Crystal, Space group, Case, Method, Remark, Result
ordered Bi2Te1.5Se1.5, "R3m, No. 160", -, ML-r²SCAN+rVV10, -, effective mass of holes 0.40 m₀
orthorhombic Re3ThO3, Cmme, "thorium–rhenium anti-site defect pair, charge: 0", ML-r²SCAN, -, close anti-site pair energy 6.83 eV
SrS (strontium monosulfide), "Fm-3m, No. 225", "(110) slab, from the bulk band edges", ML-r²SCAN+rVV10, -, IP 4.89 eV
BiSc3O6, R-3m, -, ML-r²SCAN+rVV10, -, conduction-band effective mass 1.19 m₀
BiHfF7, "P21, No. 4", -, ML-r²SCAN, -, optical dielectric constant 2.52
C4H10CaN8O6, "P-1, No. 2", -, ML-r²SCAN+rVV10, -, conduction-band effective mass 15.2 m₀
SrSe (strontium monoselenide), "Pm-3m, No. 221", -, ML-HSE06, -, optical dielectric constant 5.83
amorphous SiO2/HfO2 with an oxide layer of 50% Sr and 50% Tc, -, -, ML-r²SCAN, a learned potential made the glass; this method failed a lab check; the HfO2 is largely crystalline, threshold voltage shift -0.732 V
BaCoOS, "P212121, No. 19", (101) slab, ML-r²SCAN+D4, -, IP 3.40 eV
Mn4Sb2O9, "Cc, No. 9", -, ML-r²SCAN+U, -, effective mass of holes 8.1 m₀
In0.1875Ga0.8125As0.6875P0.3125/In0.125Al0.875As0.75P0.25 on InAs0.625P0.375(001), -, -, ML-HSE06+SOC, this method failed a lab check, valence band step from the second layer to the first layer 0.43 eV
La2Y5Hf6C15, "C2/m, No. 12", (001) slab, ML-r²SCAN, -, surface energy σ 1.17 J/m2